Surrogate-model predictions

| Formula | Method | Remark | Result |
|---|---|---|---|
| orthorhombic Pd7Se4(010) covered by orthorhombic CuTe(001) | ML-r2SCAN+rVV10 | - | work per unit area to separate the interface into two free surfaces 1 J/m^2 |
| cubic RuSi(110) covered by skutterudite IrSb3(110) | ML-r2SCAN+rVV10 | - | work per unit area to separate the interface into two free surfaces 2.6 J/m^2 |
| tetragonal MgSiAs2(110) covered by hexagonal YB2(10-10) | ML-r2SCAN+rVV10 | this method failed a lab check: work of separation | work per unit area to separate the interface into two free surfaces 2.7 J/m^2 |
| Co(0001) on BaWO4(101) (scheelite structure) | ML-r2SCAN+rVV10 | this method failed a lab check: a work of adhesion's change between two substrates | reversible work per unit area to separate the interface into two free surfaces 0.6 J/m^2 |
| cubic Rb2TeCl6(100) covered by cubic TaN(100) | ML-r2SCAN+rVV10 | this method failed a lab check: work of separation | work per unit area to separate the interface into two free surfaces 0.5 J/m^2 |
| cubic DyH2(111) covered by hexagonal LaZn5(10-10) | ML-r2SCAN+rVV10 | - | work per unit area to separate the interface into two free surfaces 1.6 J/m^2 |
| I-42d AgAlSe2(101) on Pmmm KAuO2(010) | ML-r2SCAN+rVV10 | - | work per unit area to separate the interface into two free surfaces 0.3 J/m^2 |
| hexagonal Sm(0001) covered by tetragonal Zr2Ni(110) | ML-r2SCAN+rVV10 | - | work per unit area to separate the interface into two free surfaces 2.8 J/m^2 |
| P-6m2 WN(10-10) on I-4 ZnAl2Se4(100) | ML-r2SCAN+rVV10 | this method failed a lab check: work of separation | work per unit area to separate the interface into two free surfaces 0.3 J/m^2 |
| R-3m PdCoO2(01-15) on Pnma NiSi(001) | ML-r2SCAN+rVV10 | - | work per unit area to separate the interface into two free surfaces 3.4 J/m^2 |
| TiN(001) on Sr-ended SrZrO3(010) (orthorhombic perovskite structure) | ML-r2SCAN+rVV10 | this method failed a lab check: a work of adhesion's change between two substrates | reversible work per unit area to separate the interface into two free surfaces 1.1 J/m^2 |
| Cmcm Hf3AlN(021) on Im-3m Ta(110) | ML-r2SCAN+rVV10 | - | work per unit area to separate the interface into two free surfaces 4.4 J/m^2 |
| P63/mmc Sm(0001) on Pm-3m VIr3(111) | ML-r2SCAN+rVV10 | - | work per unit area to separate the interface into two free surfaces 4 J/m^2 |
| trigonal Ag2F(01-11) covered by orthorhombic FeAl6(001) | ML-r2SCAN+rVV10 | - | work per unit area to separate the interface into two free surfaces 2.3 J/m^2 |
| cubic CsAu(110) covered by orthorhombic Mo2C(101) | ML-r2SCAN+rVV10 | this method failed a lab check: work of separation | work per unit area to separate the interface into two free surfaces 1.5 J/m^2 |
| Rh(111) on HfSi(210) (FeB structure) | ML-r2SCAN+rVV10 | this method has passed no lab check, and failed one on pairs that react | reversible work per unit area to separate the interface into two free surfaces 4.6 J/m^2 |